Properties predicted by machine learning for known or invented materials (not first-principles results):

When FrFePO₄·6H₂O (Imm2) is calculated with ML-HSE, the high-frequency relative permittivity is 2.35.
We ran ML-HSE on zinc tantalate (ZnTa₂O₆) (P4₂/mnm) and found that its high-frequency relative permittivity is 4.62.